Surrogate-model predictions

ML-r2SCAN+rVV10 gives Ag (100) on top of ZrSi₂ (001) a work of separation of 2.08 J/m².

ML-r2SCAN+rVV10 predicts that I41md NbP(001) on P41212 SiO2(100) (remark: this method failed a lab check: work of separation) has a work of separation of 2.94 J/m².

ML-r2SCAN+rVV10 predicts that P-6m2 MoP(0001) on I-42d SiO2(101) (remark: this method failed a lab check: work of separation) has a work of separation of 2.71 J/m².

ML-r2SCAN+rVV10 gives Au (111) on top of WB₂ (101̄2) a work of separation of 2.78 J/m².

ML-r2SCAN+rVV10 gives Ni₃Si (110) on top of SrN₆ (011) (remark: this method failed a lab check: work of separation) a work of separation of 1.16 J/m².

ML-r2SCAN+rVV10 gives LaMg (100) on top of orthorhombic SrZrO₃ (010) (remark: this method failed a lab check: work of separation) a work of separation of 2.25 J/m².

ML-r2SCAN+rVV10 predicts that P6/mmm SrPd5(10-10) on R-3m Pt2Te3(0001) has a work of separation of 1.76 J/m².

ML-r2SCAN+rVV10 gives Fd-3m LaRh2(111) on P6/mmm YCu5(11-21) a work of separation of 2.78 J/m².

ML-r2SCAN+rVV10 gives TaB (010) on top of ScVO₄ (100) (remark: this method failed a lab check: work of separation) a work of separation of 2.77 J/m².

ML-r2SCAN+rVV10 predicts that Ni₂Si (101) on top of PtGe (001) has a work of separation of 2.84 J/m².

ML-r2SCAN+rVV10 predicts that Cr (100) on top of NaI (110) (remark: this method failed a lab check: work of separation) has a work of separation of 0.49 J/m².

ML-r2SCAN+rVV10 gives GdScO₃ (100) on top of CdTe (110) a work of separation of 0.45 J/m².

ML-r2SCAN+rVV10 predicts that InP (110) on top of LaOS (110) has a work of separation of 0.89 J/m².

ML-r2SCAN+rVV10 gives WS₂ (0001) on top of ZrSiO₄ (110) a work of separation of 0.26 J/m².

ML-r2SCAN+rVV10 predicts that TbTe (100) on top of YCo₅ (0001) has a work of separation of 2.31 J/m².

ML-r2SCAN+rVV10 predicts that Bi₂Te₂S (0001) on top of RbNdS₂ (101̄1) has a work of separation of 0.21 J/m².

ML-r2SCAN+rVV10 gives TaB₂ (0001) on top of Pt (110) a work of separation of 6.18 J/m².

ML-r2SCAN+rVV10 gives trigonal SiO₂ (101̄0) on top of CaGe₂O₅ (101̄) a work of separation of 2.65 J/m².

ML-r2SCAN+rVV10 gives TbHg (100) on top of Y₂C (0001) a work of separation of 2.13 J/m².

ML-r2SCAN+rVV10 predicts that FeB (001) on top of ZnTe (110) (remark: this method failed a lab check: work of separation) has a work of separation of 1.16 J/m².

ML-r2SCAN+rVV10 gives Ni (111)/corundum-type In₂O₃ (011̄2) (remark: this method failed a lab check: a work of adhesion's change between two substrates) a work of separation of 2.13 J/m².

ML-r2SCAN+rVV10 predicts that Fd-3m MgCu2(111) on I222 Ag2BaSnSe4(010) (remark: this method failed a lab check: work of separation) has a work of separation of 1.38 J/m².

ML-r2SCAN+rVV10 gives Pt₂Te₃ (0001) on top of ErMg (111) a work of separation of 2.33 J/m².

ML-r2SCAN+rVV10 gives AuSn (101̄0) on top of FePd (001) a work of separation of 2.58 J/m².